Machine-learning estimates, not calculations

HfMo2(100) on TiIr3(110) / estimated r2SCAN+rVV10 / work of separation: 6.12 J/m²
tin dioxide (101) on lanthanum ferrite (110) / estimated r2SCAN+rVV10 / work of separation: 2.07 J/m²
P4/mmm K2PtCl4(201) on P212121 BaSiO3(001) / estimated r2SCAN+rVV10 / work of separation: 0.32 J/m²
ScPt3(100) on Rb2CaH4(001) / estimated r2SCAN+rVV10 (remark: this method failed a lab check: work of separation) / work of separation: 1.17 J/m²
lanthanum gallate (100) on gallium(III) selenide (010) / estimated r2SCAN+rVV10 / work of separation: 1.1 J/m²
Pm-3m TiIr3(100) on Im-3m Li(100) / estimated r2SCAN+rVV10 / work of separation: 3.47 J/m²
hexagonal molybdenum ditelluride (0001) on Ag2BaGeS4(100) / estimated r2SCAN+rVV10 / work of separation: 0.26 J/m²
niobium arsenide (001) on hafnium trisulfide (001) / estimated r2SCAN+rVV10 (remark: this method failed a lab check: work of separation) / work of separation: 3.16 J/m²